Neural-network predictions for real and hypothetical materials

With ML-DFT (r2SCAN), we obtain for amorphous Mo₃₇Si₅₄H₉ (mass density 2.221 g cm⁻³) (remark: a learned potential made the glass) an εs of 17.2.
Calculations on amorphous Ga₁₈Ge₂₃Se₅₉ with ML-DFT (r2SCAN) (remark: a learned potential made the glass) yield an εs of 13.3.
Calculations on amorphous 37.9Y₂O₃·41.4HfO₂·20.7MgO with ML-DFT (r2SCAN) (remark: a learned potential made the glass) yield an εs of 18.3.
Calculations on amorphous Si71La22Fe7 oxynitride with 7% N with ML-DFT (r2SCAN) (remark: a learned potential made the glass) yield an εs of 8.7.